{"compound": "TiN(001) on LaInO3(010) (orthorhombic perovskite structure)", "method": "ML-r²SCAN+rVV10 with HSE06 band edges", "electron injection barrier [eV]": 1.00}
{"compound": "YThGe2", "space_group": "#63", "system": "neutral Th vacancy defect (v(Th)), Th-rich limit", "method": "ML-r2SCAN", "defect formation enthalpy ΔHf [eV]": 3.00}
{"compound": "PdIn2 (1 0 0) surface", "space_group": "#225", "method": "ML-r2SCAN", "specific surface energy [J/m^2]": 1.05}
{"compound": "Ni2PtSc (1 1 0) surface", "space_group": "#225", "method": "an ML model of the study of adsorption in HSE06 (starting from r²SCAN's structures)", "HCOO adsorption energy (HSE06) [eV]": -2.88}
{"compound": "non-crystalline SiO2–Al2O3–TiO2 (83.7 mol% SiO2, 8.7 mol% Al2O3, 7.6 mol% TiO2)", "method": "ML-r²SCAN+rVV10", "remark": "a learned potential made the glass", "mass density [g/cm^3]": 2.36}
{"compound": "Cs2NaThBr6", "space_group": "Fm-3m", "method": "ML-r²SCAN+rVV10", "electron effective mass m* [m_0]": 4.6}
{"compound": "Hf3Rh5/c-BN(110) metal-semiconductor junction", "method": "ML-r²SCAN with HSE06 band edges", "remark": "this method failed a lab check", "electron injection barrier [eV]": 2.85}
{"compound": "Cd4ZnS5", "space_group": "R3m", "system": "S on Zn's site, in the growth that favours it most", "method": "ML-r²SCAN+rVV10 with HSE06 band edges", "remark": "further charges may be stable", "formation energy for EF in the middle of the band gap [eV]": 1.52}
{"compound": "Ba2P7H", "space_group": "P21/m", "system": "(001) surface, from the bulk band edges", "method": "ML-HSE06", "ionisation energy [eV]": 4.54}
{"compound": "Cu3Au(111) on MgWO4(010) (wolframite structure)", "method": "ML-r²SCAN+rVV10", "remark": "this method failed a lab check", "W_sep [J/m^2]": 0.62}
{"compound": "SrB2O4", "space_group": "#217", "method": "ML-r2SCAN", "electron effective mass m* [m_0]": 0.58}
{"compound": "LaAsO3", "space_group": "#160", "system": "neutral La vacancy defect (v(La)), La-rich limit", "method": "ML-r2SCAN", "defect formation enthalpy ΔHf [eV]": 12.81}
{"compound": "As3O4H2", "space_group": "#31", "method": "ML-PBEsol+U", "high-frequency dielectric constant": 3.54}
{"compound": "LaZnPO", "space_group": "#129", "system": "Li replacing Zn (Li(Zn))", "method": "ML-DD-RSH-CAM", "remark": "further charges may be stable", "(0/-) CTL above the VBM [eV]": 0.00}
{"compound": "Y2TcCoSi2", "space_group": "P-4m2", "method": "ML-r2SCAN", "predicted band gap [eV]": 0.00}
{"compound": "amorphous Ge56N26Ta18 oxide", "method": "ML-r²SCAN with HSE06's shift", "remark": "a learned potential made the glass; this method failed a lab check", "predicted optical band gap (Tauc) [eV]": 4.63}
{"compound": "AgAuHg", "space_group": "#156", "method": "ML-PBEsol", "predicted band gap [eV]": 0.00}
{"compound": "TiSbCO5", "space_group": "#64", "method": "ML-r²SCAN+U", "effective mass of holes [m_0]": 5.1}
{"compound": "Pd(111)/FeB-structured TiSi(110) interface", "method": "ML-r²SCAN+rVV10", "remark": "this method failed a lab check", "W_sep [J/m^2]": 4.11}
{"compound": "PtCoO2/H-terminated diamond(110) metal-semiconductor junction", "method": "ML-r²SCAN with HSE06 band edges", "remark": "this method failed a lab check", "electron injection barrier [eV]": 4.91}
{"compound": "SiTe2", "space_group": "P21/c", "system": "O on Te's site, in the growth that favours it most", "method": "ML-r²SCAN+rVV10 with HSE06 band edges", "remark": "further charges may be stable", "formation energy for EF in the middle of the band gap [eV]": 1.43}
{"compound": "Y9Zn2SnIr7Rh2", "space_group": "#6", "method": "ML-r2SCAN", "bare plasma frequency ωpl [eV]": 2.78}
{"compound": "PtTe/Ge(111) metal-semiconductor junction", "method": "ML-r²SCAN with HSE06 band edges", "remark": "this method failed a lab check", "electron injection barrier [eV]": 0.71}
{"compound": "Sm3ScO6", "space_group": "#148", "system": "Sm self-interstitial (Sm(i))", "method": "ML-HSE06", "remark": "further charges may be stable; 4f levels left out", "(+/0) CTL above the VBM [eV]": 5.09}